interface between LaSn$_{3}$ and InP(001) by ML-r²SCAN → interfacial energy per unit area (γ$_{int}$) 0.0 J/m2
interface between PdSn and AlGaSb$_{2}$(001) by ML-r²SCAN → interfacial energy per unit area (γ$_{int}$) 0.5 J/m2